Surrogate-model predictions

| Formula | Symmetry | System | Functional | Migration barrier [eV] |
|---|---|---|---|---|
| Al2O3 | R-3c | As migration by the interstitial mechanism, corundum, charge +3 | estimated HSE | 3.04 |